Rough figures, taken from calculations and perturbed at random

approximate r2SCAN predicts that K hopping between interstitial positions in hexagonal carborundum (SiC) in P6₃mc (4H, singly positive) (remark: r2SCAN's barrier changed by -0.42 eV from the smaller supercell to the larger, so it may not be converged in the cell's size; At the highest saddle the closed shell isn't the lowest electronic state) has a barrier to migration along the (0 0 1) plane of 2.26 eV.